Crystal & Space group & Theory & Worst-axis resistivity scaling figure of merit ρ$_0$ × λ [×10⁻¹⁶ Ω m²] \\
\hline
CaNi$_2$Al$_3$ & I4/mmm, #139 & ML-DFT-r2SCAN & 20.1 \\
Ba$_3$Zr$_2$Te$_6$ & R-3c, #167 & ML-r2SCAN+rVV10 & 228 \\
Sr$_6$Ca$_8$Rh$_2$Au$_3$ & P-31m, #162 & ML-DFT-r2SCAN & 40.3 \\
Ta$_2$Fe$_6$Ge$_3$ & P-62m, #189 & ML-DFT-r2SCAN & 36.3 \\
Ba$_8$RhAgPd$_2$ & P2/m, #10 & ML-DFT-r2SCAN & 78 \\
LaPt$_2$ZnSi & P4/nmm, #129 & ML-DFT-r2SCAN & 23.1 \\
La$_6$Mg$_{11}$BiRu$_2$ & I4/mcm, #140 & ML-DFT-r2SCAN & 43.0 \\
Ta$_{12}$Cr & R-3m, #166 & ML-DFT-r2SCAN & 27.2 \\
TiZn$_2$ & P6$_3$/mmc, #194 & ML-DFT-r2SCAN & 25.3 \\
Sc$_3$Ni$_4$Sn$_2$P$_2$ & Immm, #71 & ML-DFT-r2SCAN & 39.0 \\
VMo & Cmmm, #65 & ML-DFT-r2SCAN & 7.2 \\
Tb$_2$RuAl$_4$Si$_2$ & I4/mmm, #139 & ML-DFT-r2SCAN & 30.8 \\
LaPdTaF & P4/nmm & ML-DFT-r2SCAN & 85 \\
Y2Mg6Ga21Ir & Amm2 & ML-DFT-r2SCAN & 24.3 \\
ordered Mg$_{1.75}$Zn$_{0.25}$Si & Pnnm, #58 & ML-DFT-r2SCAN & 166 \\
MgGaAl$_3$ & P2$_1$/m, #11 & ML-DFT-r2SCAN & 12.2 \\
La$_4$Zr$_2$SbPS$_3$ & C2/m, #12 & ML-r2SCAN+rVV10 & 48.4 \\
Ca$_2$RhPd$_3$Ga$_4$ & P-4m2, #115 & ML-DFT-r2SCAN & 21.6 \\
Y$_2$Ni$_3$PtGe$_4$ & P-4m2, #115 & ML-DFT-r2SCAN & 18.2 \\
NiTe$_2$ & C2/m, #12 & ML-DFT-r2SCAN & 24.9 \\
Ti$_{12}$AgMg$_3$ & P4/mmm, #123 & ML-DFT-r2SCAN & 35.0 \\
ZrTa3B8Mo8 & P4/mbm & ML-DFT-r2SCAN & 18.7 \\
CaSc$_2$Pd$_4$Co$_4$ & Immm, #71 & ML-DFT-r2SCAN & 26.7 \\
CaZn$_5$In$_4$ & P4/mmm, #123 & ML-DFT-r2SCAN & 22.4 \\